Surrogate-model predictions

{"compound": "cubic GaN(110) covered by HfSi₂(010)", "method": "estimated r2SCAN+rVV10", "remark": "this method failed a lab check: work of separation", "work of interfacial separation [J/m²]": 2.35}
{"compound": "Rb₂S₅(001) covered by MgAu(100)", "method": "estimated r2SCAN+rVV10", "remark": "this method failed a lab check: work of separation", "work of interfacial separation [J/m²]": 1.87}
{"compound": "LuIr₂(110) covered by VH₂(111)", "method": "estimated r2SCAN+rVV10", "work of interfacial separation [J/m²]": 3.41}
{"compound": "ThNi₂(0001) covered by MoSi₂(101)", "method": "estimated r2SCAN+rVV10", "work of interfacial separation [J/m²]": 4.6}
{"compound": "LaRhO₃(110) covered by tetragonal MoO₂(100)", "method": "estimated r2SCAN+rVV10", "remark": "this method failed a lab check: work of separation", "work of interfacial separation [J/m²]": 1.28}
{"compound": "Fd-3m NdPt2(111) on P63/mmc Ta4AlC3(0001)", "method": "estimated r2SCAN+rVV10", "work of interfacial separation [J/m²]": 3.88}
{"compound": "Pd(111) coating on Mo₂B(101) (CuAl2 type)", "method": "estimated r2SCAN+rVV10", "remark": "this method has passed no lab check, and failed one on pairs that react", "work of separation (WoS) [J/m²]": 4.53}
{"compound": "Fm-3m Ag(100) on P63/mcm Ti5Si3(10-10)", "method": "estimated r2SCAN+rVV10", "work of interfacial separation [J/m²]": 2.86}
{"compound": "P63/mmc Tb(10-11) on Cmcm Hf3AlN(021)", "method": "estimated r2SCAN+rVV10", "work of interfacial separation [J/m²]": 3.13}
{"compound": "BaNiO₃(11-20) covered by OsSi(100)", "method": "estimated r2SCAN+rVV10", "work of interfacial separation [J/m²]": 2.66}
{"compound": "HoHg(100) covered by Cu(100)", "method": "estimated r2SCAN+rVV10", "work of interfacial separation [J/m²]": 2.97}
{"compound": "Ba₂ZrO₄(001) covered by hexagonal Co(10-10)", "method": "estimated r2SCAN+rVV10", "remark": "this method failed a lab check: work of separation", "work of interfacial separation [J/m²]": 1.38}
{"compound": "RbTbS₂(10-14) covered by Au(111)", "method": "estimated r2SCAN+rVV10", "remark": "this method failed a lab check: work of separation", "work of interfacial separation [J/m²]": 0.76}
{"compound": "SiC(110) [F-43m] covered by tetragonal ZrO₂(001)", "method": "estimated r2SCAN+rVV10", "work of interfacial separation [J/m²]": 2.89}
{"compound": "Pb(001) on ZnO(10−10) (wurtzite structure)", "method": "estimated r2SCAN+rVV10", "remark": "this method failed a lab check: a work of adhesion's change between two substrates", "work of separation (WoS) [J/m²]": 0.74}
{"compound": "ZnF₂(110) covered by TiIr₃(110)", "method": "estimated r2SCAN+rVV10", "remark": "this method failed a lab check: work of separation", "work of interfacial separation [J/m²]": 1.39}